Estimated by a model fitted to DFT

Within ML-predicted r²SCAN+rVV10, K₂PtCl₄(100) [P4/mmm] on a SrF₂(111) [Fm-3m] substrate is found to have an ideal work of separation of 0.2 J m-2.

Within ML-predicted r²SCAN+rVV10, HoMg(100) [Pm-3m] on a Ta₃AlC₂(0001) [P6₃/mmc] substrate is found to have an ideal work of separation of 3.3 J m-2.

Cu₂GeTe₃(101) [Imm2] on a Xe(111) [Fm-3m] substrate was studied in ML-predicted r²SCAN+rVV10 (remark: this method failed a lab check: work of separation), where its ideal work of separation equals 0.2 J m-2.

tetragonal zirconia-type ZrO₂(001) covered by Al(001) was studied in ML-predicted r²SCAN+rVV10 (remark: this method failed a lab check: a work of adhesion's change between two substrates), where its ideal work of separation equals 1.2 J m-2.

Pt₃Ge₂(100) [Pnma] on a Hf₅Te₄(100) [I4/m] substrate was studied in ML-predicted r²SCAN+rVV10, where its ideal work of separation equals 1.8 J m-2.

Ag₃AsSe₃(11-20) [R3c] on a Sr₄As₂O(110) [I4/mmm] substrate was studied in ML-predicted r²SCAN+rVV10, where its ideal work of separation equals 1.4 J m-2.

AlB₂(0001) [P6/mmm] on a Ta₅N₆(0001) [P6₃/mcm] substrate was studied in ML-predicted r²SCAN+rVV10, where its ideal work of separation equals 3.5 J m-2.

TiN(100) [Fm-3m] on a SrIn₂P₂(0001) [P6₃/mmc] substrate was studied in ML-predicted r²SCAN+rVV10 (remark: this method failed a lab check: work of separation), where its ideal work of separation equals 1.2 J m-2.

Within ML-predicted r²SCAN+rVV10, TaN(11-20) [P-6m2] on an Al₂O₃(01-12) [R-3c] substrate (remark: this method failed a lab check: work of separation) is found to have an ideal work of separation of 1.8 J m-2.

TaB₂(0001) [P6/mmm] on a LiCl(100) [Fm-3m] substrate was studied in ML-predicted r²SCAN+rVV10 (remark: this method failed a lab check: work of separation), where its ideal work of separation equals 0.4 J m-2.

Ba₃SnO(111) [Pm-3m] on a Hf₃Ge₂(110) [P4/mbm] substrate was studied in ML-predicted r²SCAN+rVV10, where its ideal work of separation equals 2.2 J m-2.

I4/mmm TaNi2(110) on Im-3m Mo(110) was studied in ML-predicted r²SCAN+rVV10, where its ideal work of separation equals 5.1 J m-2.

Within ML-predicted r²SCAN+rVV10, Cu₆Sn₅(001) [C2/c] on a ZnAl₂Se₄(100) [I-4] substrate (remark: this method failed a lab check: work of separation) is found to have an ideal work of separation of 0.5 J m-2.

Within ML-predicted r²SCAN+rVV10, LaSe(100) [Fm-3m] on a Nb₄N₅(001) [I4/m] substrate is found to have an ideal work of separation of 1.6 J m-2.

Mg(0001) [P6₃/mmc] on a K₂Te(110) [Fm-3m] substrate was studied in ML-predicted r²SCAN+rVV10 (remark: this method failed a lab check: work of separation), where its ideal work of separation equals 0.4 J m-2.

Within ML-predicted r²SCAN+rVV10, Ti(0001) on Ta2Si(112) (CuAl2 structure) (remark: this method has passed no lab check, and failed one on pairs that react) is found to have an ideal work of separation of 4.7 J m-2.

CdSe(110) [F-43m] on a PbTiO₃(210) [P4mm] substrate was studied in ML-predicted r²SCAN+rVV10, where its ideal work of separation equals 0.7 J m-2.

Pm-3m HfRu(111) on R-3m B6O(10-11) was studied in ML-predicted r²SCAN+rVV10 (remark: this method failed a lab check: work of separation), where its ideal work of separation equals 3.8 J m-2.

Within ML-predicted r²SCAN+rVV10, F-43m TiNiSn(100) on P21/c As2Se3(010) is found to have an ideal work of separation of 1.5 J m-2.

Tm(0001) [P6₃/mmc] on a RbNdSe₂(10-14) [R-3m] substrate was studied in ML-predicted r²SCAN+rVV10 (remark: this method failed a lab check: work of separation), where its ideal work of separation equals 1.3 J m-2.

Mo₂B(211) [I4/mcm] on a GaTe(20-1) [C2/m] substrate was studied in ML-predicted r²SCAN+rVV10 (remark: this method failed a lab check: work of separation), where its ideal work of separation equals 1.2 J m-2.

Ba₃In₂O₆(001) [I4/mmm] on an AuI(001) [P4₂/ncm] substrate was studied in ML-predicted r²SCAN+rVV10, where its ideal work of separation equals 0.4 J m-2.

Fm-3m TiC(100) on Fm-3m Li3Sb(110) was studied in ML-predicted r²SCAN+rVV10 (remark: this method failed a lab check: work of separation), where its ideal work of separation equals 1 J m-2.

Within ML-predicted r²SCAN+rVV10, Sr₂PdO₃(001) [Immm] on an YF₃(101) [Pnma] substrate is found to have an ideal work of separation of 0.8 J m-2.

Within ML-predicted r²SCAN+rVV10, Sn(110) [I4₁/amd] on a RhSi(100) [P2₁3] substrate is found to have an ideal work of separation of 1.8 J m-2.

Within ML-predicted r²SCAN+rVV10, Fd-3m LiZn(110) on Fm-3m TaC(100) is found to have an ideal work of separation of 1.7 J m-2.

Au(111) [Fm-3m] on a CaTiO₃(010) [Pnma] substrate was studied in ML-predicted r²SCAN+rVV10 (remark: this method failed a lab check: work of separation), where its ideal work of separation equals 0.9 J m-2.

Pt(100) [Fm-3m] on a GaF₃(01-12) [R-3c] substrate was studied in ML-predicted r²SCAN+rVV10 (remark: this method failed a lab check: work of separation), where its ideal work of separation equals 0.5 J m-2.

P-3m1 Ta2C(0001) on C2/m TaSb2(001) was studied in ML-predicted r²SCAN+rVV10, where its ideal work of separation equals 4.3 J m-2.

Within ML-predicted r²SCAN+rVV10, P42/mnm CoGa3(001) on F-43m ZnTe(100) (remark: this method failed a lab check: work of separation) is found to have an ideal work of separation of 1.4 J m-2.

Ni(111) [Fm-3m] on a SrIn₂O₄(100) [Pnma] substrate was studied in ML-predicted r²SCAN+rVV10 (remark: this method failed a lab check: work of separation), where its ideal work of separation equals 2.4 J m-2.

Within ML-predicted r²SCAN+rVV10, Rh(100) [Fm-3m] on a LaCuO₃(11-20) [R-3c] substrate is found to have an ideal work of separation of 2.9 J m-2.